ML estimates for materials that may not exist (not first-principles results):

In₀.₅Ga₀.₅As₀.₉₃₇₅Sb₀.₀₆₂₅/AlAs heterostructure, pseudomorphic on InP(001)
functional: ML-HSE06 + spin-orbit coupling
remark: this method failed a lab check
band offset CBM(AlAs) − CBM(In₀.₅Ga₀.₅As₀.₉₃₇₅Sb₀.₀₆₂₅): 0.61 eV